# Neural-network predictions for possibly hypothetical materials

Calculations on Ba$_2$Ga$_3$Al$_4$Si (barium gallium aluminum silicide) (No. 115) with ML-r²SCAN yield a unscreened plasma energy of free electrons of 4.45 eV.
With ML-r²SCAN, we obtain for intermetallic La$_2$IrSn (No. 63) a unscreened plasma energy of free electrons of 3.00 eV.